Formula, Space group, System, Method, Ionization potential [eV]
(011) VGa3O7 surface, No. 63, -, ML-r²SCAN, 7.7
(100) Fe2Si6NiP12 surface, No. 8, -, ML-r²SCAN, 5.2
(211) TaInSr2O6 surface, No. 225, -, ML-r²SCAN, 5.3
Rb2BaF4, Pbam, (110) surface, ML-r²SCAN, 5.9
GaAsO4, Cmcm, (112) surface, ML-r²SCAN, 8.3
(110) magnesium metasilicate surface, No. 15, -, ML-r²SCAN, 7.4
(111) La2SbAsO8 surface, No. 137, -, ML-r2SCAN+rVV10, 6.4
(201) Al5P3Se3 surface, No. 25, -, ML-r2SCAN+rVV10, 5.8